Estimated by a model fitted to DFT

Crystal, Functional, Remark, Interface separation energy [J m-2]
Fm-3m Co2MnSn(111) on P63mc CdSe(10-10), ML-estimated r²SCAN+rVV10, this method failed a lab check: work of separation, 1.9
AuSn₄ (001) with a Mo₂GaC (101̄0) overlayer, ML-estimated r²SCAN+rVV10, -, 1.4
ThN (111) with a Mn₂Au (001) overlayer, ML-estimated r²SCAN+rVV10, -, 3
rhombohedral InSe (0001) with an InN (0001)A overlayer, ML-estimated r²SCAN+rVV10, -, 0.6